The (01-1) surface of C10H10N2O [P-1] (from the bulk band edges) was studied in ML-DFT-r2SCAN, where its EA equals 2.7 eV. a (100)-oriented LiCa₂NH₂ surface [Pnma, no. 62] (from the bulk band edges) was studied in ML-DFT-HSE06, where its EA equals 0.7 eV. Within ML-r²SCAN+rVV10, a (100)-oriented Tl₂CeAs₂S₇ surface [P2₁/c, no. 14] (from the bulk band edges) is found to have an EA of 4.2 eV. Within ML-DFT-HSE06, the (190) surface of Sr2CoInO5 [Cmc21] (from the bulk band edges) is found to have an EA of 2.4 eV. a (100)-oriented NaPaOSe₂ surface [Cmcm, no. 63] (from the bulk band edges) was studied in ML-DFT-HSE06, where its EA equals 3.9 eV. a (001)-oriented TcNbO₂F₈ surface [P2₁/c, no. 14] (from the bulk band edges) was studied in ML-DFT-HSE06, where its EA equals 6.3 eV. a (110)-oriented ordered CdSn₀.₅Ge₀.₅P₂ surface [I4̄, no. 82] (from the bulk band edges) was studied in ML-DFT-r2SCAN, where its EA equals 4.3 eV. The (100) surface of CaS3 [P21/m] (from the bulk band edges) was studied in ML-r²SCAN+rVV10, where its EA equals 3.9 eV. a (110)-oriented MgSiP₂ surface [I4̄2d, no. 122] (from the bulk band edges) was studied in ML-DFT-HSE06, where its EA equals 3.9 eV. The (112) surface of CdZnTe2 [P-4m2] (from the bulk band edges) was studied in ML-DFT-HSE06, where its EA equals 3.8 eV. The (011) surface of ZrSnO3 [P21/m] (from the bulk band edges) was studied in ML-DFT-HSE06, where its EA equals 2.9 eV. a (211)-oriented ordered Hf₀.₅Ti₀.₅O₂ surface [I4₁md, no. 109] (from the bulk band edges) was studied in ML-DFT-HSE06, where its EA equals 4.2 eV. a (100)-oriented Li₈Sb₂RhO₁₀ surface [C2/m, no. 12] (from the bulk band edges) was studied in ML-DFT-r2SCAN, where its EA equals 2.8 eV. Within ML-DFT-HSE06, a (101̄1)-oriented Eu₃ZnMnO₆ surface [R3̄c, no. 167] (from the bulk band edges) is found to have an EA of 1.9 eV. a (101)-oriented KRePo₄ surface [I4₁/a, no. 88] (from the bulk band edges) was studied in ML-DFT-r2SCAN, where its EA equals 4.0 eV. Within ML-DFT-r2SCAN, a (101)-oriented SrTi(VO₄)₂ surface [C2/c, no. 15] (from the bulk band edges) is found to have an EA of 5.1 eV. Within ML-DFT-HSE06, a (112̄3)-oriented RhFe₃(BO₃)₄ surface [R32, no. 155] (from the bulk band edges) is found to have an EA of 5.0 eV. The (111) surface of NaClO2F2 [Cmcm] (from the bulk band edges) was studied in ML-DFT-r2SCAN, where its EA equals 3.8 eV. Within ML-DFT-r2SCAN, a (001)-oriented IrP₂ surface [P2₁/c, no. 14] (from the bulk band edges) is found to have an EA of 4.6 eV. Within ML-DFT-HSE06, the (001) surface of Ca3Fe2O6 [I4/mmm] (from the bulk band edges) is found to have an EA of 2.0 eV. Within ML-DFT-HSE06, a (001)-oriented K₂La₂Ge₃O₁₀ surface [I4/mmm, no. 139] (from the bulk band edges) is found to have an EA of 0.8 eV. Within ML-r²SCAN+rVV10, a (001)-oriented Sb₂Se₂Te surface [C2/m, no. 12] (from the bulk band edges) is found to have an EA of 4.3 eV. The (111) surface of PdS2O5 [C2/c] (from the bulk band edges) was studied in ML-r²SCAN+rVV10, where its EA equals 5.0 eV. The (121) surface of AcCoO3 [Pnma] (from the bulk band edges) was studied in ML-DFT-r2SCAN, where its EA equals 5.0 eV.